MgIn2Se4 (space group C2/m), at 300 K | ML-r2SCAN+rVV10 | tunnelling percent of conductivity: 5.5
orthorhombic VP₂O₇ (space group Fdd2), at 300 kelvin | ML-r2SCAN+U | tunnelling percent of conductivity: 16.3
BaMg2S3 (space group Cmcm), at 300 K | ML-r2SCAN | tunnelling percent of conductivity: 11.8
cubic Mg₂GeO₄ (magnesium orthogermanate) (space group Pm3̄m), at 300 kelvin | ML-r2SCAN | tunnelling percent of conductivity: 2.6
monoclinic Pt₃Cd₂Se₈ (space group C2/m), at 300 kelvin | ML-r2SCAN | tunnelling percent of conductivity: 1.9
hexagonal Ca₃BO₃As (space group P6₃/mmc), at 300 kelvin | ML-r2SCAN | tunnelling percent of conductivity: 9.7
NdLuF6 (space group Pmc21), at 300 K | ML-r2SCAN | tunnelling percent of conductivity: 18.8
Zn2As2O7 (space group P21/c), at 300 K | ML-r2SCAN | tunnelling percent of conductivity: 27.1
cubic Mg₂SiO₄ (dimagnesium silicate) (space group Fd3̄m), at 300 kelvin | ML-r2SCAN | tunnelling percent of conductivity: 2.4
triclinic C₉H₁₂O₄ (space group P1), at 300 kelvin | ML-r2SCAN+rVV10 | tunnelling percent of conductivity: 19.1
triclinic MoCr₂F₈ (space group P1̄), at 300 kelvin | ML-r2SCAN+U | tunnelling percent of conductivity: 13.7
CoTeF (space group P2/m), at 300 K | ML-r2SCAN | tunnelling percent of conductivity: 3.8
orthorhombic ReAl₂B₃O₇ (space group Pnma), at 300 kelvin | ML-r2SCAN+rVV10 | tunnelling percent of conductivity: 2.4
monoclinic Nb₃CuO₈ (space group P2₁/c), at 300 kelvin | ML-r2SCAN | tunnelling percent of conductivity: 33.4
Na10Sc2Al3Ni5F35 (space group Pc), at 300 K | ML-r2SCAN+U | tunnelling percent of conductivity: 44.0
trigonal Zn₄NiTe₅ (space group P3m1), at 300 kelvin | ML-r2SCAN+rVV10 | tunnelling percent of conductivity: 1.2
monoclinic RuBaF₆ (space group C2), at 300 kelvin | ML-r2SCAN | tunnelling percent of conductivity: 23.3
KSrP2O6F (space group Immm), at 300 K | ML-r2SCAN | tunnelling percent of conductivity: 27.9
MgHgO2 (space group R-3m), at 300 K | ML-r2SCAN | tunnelling percent of conductivity: 0.9
triclinic LaNaCl₄ (space group P1̄), at 300 kelvin | ML-r2SCAN+rVV10 | tunnelling percent of conductivity: 28.4
trigonal ScKSiO₄ (space group P31c), at 300 kelvin | ML-r2SCAN | tunnelling percent of conductivity: 33.0
monoclinic TaCO₄ (space group C2/m), at 300 kelvin | ML-r2SCAN+rVV10 | tunnelling percent of conductivity: 2.8
monoclinic FeNa₃Se₃ (space group P2₁/c), at 300 kelvin | ML-r2SCAN | tunnelling percent of conductivity: 33.7
cubic Gd₂BaO₄ (space group Fd3̄m), at 300 kelvin | ML-r2SCAN | tunnelling percent of conductivity: 4.5
monoclinic YEuGe₂O₇ (space group C2), at 300 kelvin | ML-r2SCAN | tunnelling percent of conductivity: 11.5
triclinic Sr₃SiSn₂S₇ (space group P1), at 300 kelvin | ML-r2SCAN+rVV10 | tunnelling percent of conductivity: 22.2
tetragonal In₃NaAs₂S₂ (space group P4̄m2), at 300 kelvin | ML-r2SCAN+rVV10 | tunnelling percent of conductivity: 2.1
Cs2Sr2US6 (space group C2/m), at 300 K | ML-r2SCAN+rVV10 | tunnelling percent of conductivity: 6.2
tetragonal Fe₃AgAs₂S₂ (space group P4̄m2), at 300 kelvin | ML-r2SCAN+rVV10 | tunnelling percent of conductivity: 6.6
orthorhombic ordered Nd₃In₀.₇₅Ga₀.₂₅O₆ (space group Cmc2₁), at 300 kelvin | ML-r2SCAN | tunnelling percent of conductivity: 19.9
cubic Al₂Te₂S (space group Im3̄), at 300 kelvin | ML-r2SCAN | tunnelling percent of conductivity: 4.2
MnCr2O4 (space group C2/m), at 300 K | ML-r2SCAN | tunnelling percent of conductivity: 1.5